Estimates for ideal, clean interfaces

With ML-r2SCAN+rVV10, we obtain for Os(0001) on Ta2Si(101) (CuAl2 structure) (remark: this method has passed no lab check, and failed one on pairs that react) an interfacial cleavage energy of 5.42 J/m².
Calculations on RhF3(01-12) [R-3c] with a BeSe(110) [F-43m] overlayer with ML-r2SCAN+rVV10 yield a work of separation (WoS) of 1.75 J/m².
With ML-r2SCAN+rVV10, we obtain for Lu2O3(110) [Ia-3] with a Sr3SnO(110) [Pm-3m] overlayer (remark: this method failed a lab check: work of separation) a work of separation (WoS) of 1.18 J/m².
Calculations on GaS(0001) [P63/mmc] with a TiSi(001) [Pnma] overlayer with ML-r2SCAN+rVV10 (remark: this method failed a lab check: work of separation) yield a work of separation (WoS) of 0.76 J/m².
Calculations on Fd-3m PrMg2(100) on Fm-3m LiF(100) with ML-r2SCAN+rVV10 (remark: this method failed a lab check: work of separation) yield a work of separation (WoS) of 0.42 J/m².
With ML-r2SCAN+rVV10, we obtain for Pmmn CuTe(001) on Cm B4C(010) (remark: this method failed a lab check: work of separation) a work of separation (WoS) of 1.56 J/m².
Calculations on I-43d Bi4Si3O12(110) on P21/m ZrS3(001) with ML-r2SCAN+rVV10 yield a work of separation (WoS) of 0.23 J/m².
With ML-r2SCAN+rVV10, we obtain for MgMoN2(10-10) [P63/mmc] with a NdB6(111) [Pm-3m] overlayer (remark: this method failed a lab check: work of separation) a work of separation (WoS) of 1.57 J/m².
Calculations on LiPb(01-12) [R-3m] with a Nb3Ge(100) [Pm-3n] overlayer with ML-r2SCAN+rVV10 yield a work of separation (WoS) of 2.03 J/m².
Calculations on P4/nmm LaSF(001) on Fm-3m RbI(100) with ML-r2SCAN+rVV10 yield a work of separation (WoS) of 0.21 J/m².
Calculations on TlF(100) [Pbcm] with a CuSe2(010) [Pnnm] overlayer with ML-r2SCAN+rVV10 (remark: this method failed a lab check: work of separation) yield a work of separation (WoS) of 0.27 J/m².
Calculations on CaWO4(001) [I41/a] with a CuBS2(101) [I-42d] overlayer with ML-r2SCAN+rVV10 yield a work of separation (WoS) of 0.54 J/m².
Calculations on P63/mmc MoS2(0001) on I-42d CaGeN2(100) with ML-r2SCAN+rVV10 yield a work of separation (WoS) of 0.76 J/m².
With ML-r2SCAN+rVV10, we obtain for Fm-3m Mg2Si(111) on Cmc21 Cs2S3(110) a work of separation (WoS) of 0.33 J/m².
Calculations on Pb(111) in contact with LaGaO3(010) with ML-r2SCAN+rVV10 (remark: this method failed a lab check: a work of adhesion's change between two substrates) yield an interfacial cleavage energy of 1.25 J/m².
With ML-r2SCAN+rVV10, we obtain for LaPt2(111) [Fd-3m] with a VRh3(111) [Pm-3m] overlayer a work of separation (WoS) of 3.72 J/m².
Calculations on InAs(110) [F-43m] with a GeF2(011) [P212121] overlayer with ML-r2SCAN+rVV10 yield a work of separation (WoS) of 0.28 J/m².
Calculations on SiO2(001) [P41212] with a Nb3Au(100) [Pm-3n] overlayer with ML-r2SCAN+rVV10 (remark: this method failed a lab check: work of separation) yield a work of separation (WoS) of 3.45 J/m².
Calculations on I4/m Nb4N5(001) on P4/mcc TaTe4(100) with ML-r2SCAN+rVV10 yield a work of separation (WoS) of 0.94 J/m².
Calculations on Im-3m Mo(110) on Cmcm Hf3AlN(001) with ML-r2SCAN+rVV10 yield a work of separation (WoS) of 4.23 J/m².
With ML-r2SCAN+rVV10, we obtain for K(110) in contact with Hf-ended SrHfO3(101) (remark: this method failed a lab check: a work of adhesion's change between two substrates) an interfacial cleavage energy of 0.69 J/m².
Calculations on TiSi(001) [Pnma] with a Sc3InN(100) [Pm-3m] overlayer with ML-r2SCAN+rVV10 yield a work of separation (WoS) of 2.69 J/m².
Calculations on CaAg(010) [Cmcm] with a TiO(001) [C2/m] overlayer with ML-r2SCAN+rVV10 yield a work of separation (WoS) of 1.72 J/m².
Calculations on Be(10-11) [P63/mmc] with a TiTc(110) [Pm-3m] overlayer with ML-r2SCAN+rVV10 yield a work of separation (WoS) of 4.28 J/m².
With ML-r2SCAN+rVV10, we obtain for RbTbS2(10-14) [R-3m] with a CaBr2(100) [Pnnm] overlayer a work of separation (WoS) of 0.3 J/m².
Calculations on NbRh3(110) [Pm-3m] with a Cu(110) [Fm-3m] overlayer with ML-r2SCAN+rVV10 yield a work of separation (WoS) of 3.85 J/m².
Calculations on Cmcm HfSi2(010) on Fd-3m LaRu2(110) with ML-r2SCAN+rVV10 yield a work of separation (WoS) of 4.78 J/m².
Calculations on CaPdF6(11-20) [R-3] with a LaOBr(001) [P4/nmm] overlayer with ML-r2SCAN+rVV10 yield a work of separation (WoS) of 0.49 J/m².
Calculations on ScSb(100) [Fm-3m] with a TiAl3(112) [I4/mmm] overlayer with ML-r2SCAN+rVV10 yield a work of separation (WoS) of 1.61 J/m².
With ML-r2SCAN+rVV10, we obtain for CuGaS2(101) [I-42d] with a La2O2Se(01-11) [P-3m1] overlayer a work of separation (WoS) of 0.54 J/m².
With ML-r2SCAN+rVV10, we obtain for Ba2ZrO4(001) [I4/mmm] with a NaBr(100) [Fm-3m] overlayer a work of separation (WoS) of 0.67 J/m².
With ML-r2SCAN+rVV10, we obtain for P42/mnm ZnSb2O6(100) on Pm-3m BaZrO3(100) a work of separation (WoS) of 1.02 J/m².